Surrogate-model predictions

Q: What does surrogate r²SCAN+rVV10 give for YNiSb(100) [F-43m]/InAs(100) [F-43m]?
A: The work of separation is 2.19 J/m².